At the ML-r2SCAN level, TiW4SiPd2 (I4/mcm, #140) shows a bulk modulus B0 of 256 GPa.
According to ML-HSE06, Al3MnO8 (P2) has a static relative permittivity of 16.3.
At the ML-r2SCAN+rVV10 with HSE06 band edges level, CuAu(101) on AlN(11−20) (wurtzite structure) shows a Schottky barrier height for electrons of 3.21 eV.
According to ML-r2SCAN+rVV10, RbKTe (P4/nmm) has a lattice contribution to the thermal conductivity at 300 K (directional average, single isotope per element, r2SCAN + BTE) of 1.06 W m⁻¹ K⁻¹.
At the ML-r2SCAN level, the Ga impurity in Al at T = 900 K shows a free energy of solute segregation to grain boundaries of -0.24 eV.
At the ML-PBEsol level, LuCo2B2 (I4/mmm, #139) shows a ΔHf of -0.67 eV/atom.
According to ML-r2SCAN with HSE06 band edges, F incorporated on the O sublattice in Sc2Si2O7 (scandium disilicate) (Fd-3m, #227) (at the defect's most favorable μ limit) (remark: further charges may be stable) has a ΔHf (EF = E_VBM + Eg/2) of -0.23 eV.
At the ML-r2SCAN with HSE06 band edges level, As on the Ge site in ZnGeAs2 (zinc germanium arsenide) (I-42d, #122) (at the defect's most favorable μ limit) (remark: further charges may be stable) shows a ΔHf (EF = E_VBM + Eg/2) of 0.78 eV.
According to an ML model of a dielectric-dependent hybrid+SOC, the junction between SrZrO3 and NaTaxSb1−xO3 (x = 0.5), coherently strained to (001)-oriented KTaO3 (remark: this method failed a lab check) has a conduction band step from the first layer to the second layer of -1.14 eV.
According to ML-r2SCAN, LiBe4H4(BH4)5 (I-4, #82) has a ΔHf of -0.13 eV/atom.
According to ML-r2SCAN, Na4ReTcN6 (C2/c) has an ε_elec from r2SCAN of 4.68.
At the ML-r2SCAN level, PdGa5/β-Ga2O3(001) shows an interface energy of 0.93 J/m2.
According to ML-r2SCAN, Li2ZnGeO4 (lithium zinc germanate) (Pmn21, #31) has a lattice contribution to the thermal conductivity at 300 K (directional average, single isotope per element, r2SCAN + BTE) of 17.1 W m⁻¹ K⁻¹.
At the ML-RPBE level, a (1 1 1)-oriented surface of Bi6Al2N (Fm-3m, #225) shows a DFT (RPBE) adsorption energy for H* of 0.02 eV.
According to ML-r2SCAN, a (1 0 0)-oriented surface of CaHf11Zr2N16 (C2, #5) has a ΔE_CO* (r2SCAN) of -1.23 eV.
According to ML-r2SCAN, In4SnS7 (Pc) has a conduction-band effective mass of 0.40 mₑ.
At the ML-r2SCAN+rVV10 level, non-crystalline In0.07Si0.37Sb0.56 (remark: a learned potential made the glass) shows a density of 5.13 g cm⁻³.
At the ML-r2SCAN level, amorphous Si81Sr19 oxynitride with 36% N (remark: a learned potential made the glass) shows an estimated band gap including tail states of 3.39 eV.
At the ML-r2SCAN with HSE06 band edges level, a H interstitial defect in Ca3SnO (Pm-3m, #221) (remark: further charges may be stable) shows a transition level ε(+/0) measured from the VBM of 0.22 eV.
At the ML-r2SCAN level, NpTl4PdF12 (Pmma, #51) (remark: without LO-TO splitting) shows a highest-frequency Γ mode without LO–TO splitting of 566 cm^-1.
At the ML-r2SCAN level, a (0 1 0)-oriented surface of BaAl2S4 (barium thioaluminate) (Pnma, #62) shows an ionization potential of 5.48 eV.
According to ML-r2SCAN, Mg3PdIn (C2/m, #12) has an unscreened plasma frequency of 5.65 eV.
At the ML-r2SCAN level, a neutral N vacancy in Li2MgHfZrN4 (P3m1, #156) (nitrogen chemical potential at its upper limit) shows an energy of formation of 3.94 eV.
At the ML-r2SCAN with HSE06 band edges level, Ni on As's site in CoAs3 (Im-3) (in the growth that favours it most) (remark: further charges may be stable) shows a ΔHf (EF = E_VBM + Eg/2) of 1.69 eV.